Estimates for ideal, clean interfaces

Calculations on I4/mmm TiGa3(001) deposited on Fm-3m CoO(100) with ML-estimated r²SCAN+rVV10 (remark: this method failed a lab check: work of separation) yield a work of separation W_sep of 1.3 J m⁻².
Calculations on P42/nmc Nb4O5(100) on P21/c PrCuS2(001) with ML-estimated r²SCAN+rVV10 (remark: this method failed a lab check: work of separation) yield a work of separation W_sep of 2.1 J m⁻².
Calculations on P4/mmm CoPt(101) on P6222 NbSi2(10-11) with ML-estimated r²SCAN+rVV10 yield a work of separation W_sep of 3.9 J m⁻².
With ML-estimated r²SCAN+rVV10, we obtain for I41/a CaWO4(001) on R-3m B6O(01-12) a work of separation W_sep of 2.3 J m⁻².
Calculations on Fm-3m YSe(100) deposited on P-4m2 InGaAs2(100) [zincblende (110)] with ML-estimated r²SCAN+rVV10 (remark: this method failed a lab check: work of separation) yield a work of separation W_sep of 1.1 J m⁻².
With ML-estimated r²SCAN+rVV10, we obtain for P2_13 PdGa(100) deposited on R-3m B(01-12) (remark: this method failed a lab check: work of separation) a work of separation W_sep of 3.1 J m⁻².
Calculations on Ga(010) on YF3(010) (β-YF3 structure) with ML-estimated r²SCAN+rVV10 (remark: this method failed a lab check: a work of adhesion's change between two substrates) yield a work of separation W_sep of 0.2 J m⁻².
With ML-estimated r²SCAN+rVV10, we obtain for P-6m2 MoC(11-20) deposited on Pnma Ni2Si(001) a work of separation W_sep of 4.8 J m⁻².
With ML-estimated r²SCAN+rVV10, we obtain for P6_3/mmc RhTe(10-10) deposited on Fm-3m AgBr(100) (remark: this method failed a lab check: work of separation) a work of separation W_sep of 0.4 J m⁻².
Calculations on Fm-3m VN(100) deposited on R-3m RbSmS2(0001) with ML-estimated r²SCAN+rVV10 (remark: this method failed a lab check: work of separation) yield a work of separation W_sep of 0.2 J m⁻².
Calculations on P42/mnm RuO2(100) on P63/mmc Ti2AlC(0001) with ML-estimated r²SCAN+rVV10 yield a work of separation W_sep of 5.6 J m⁻².
With ML-estimated r²SCAN+rVV10, we obtain for Pnma ZrPtGe(001) on P-3m1 PtTe2(0001) a work of separation W_sep of 1.4 J m⁻².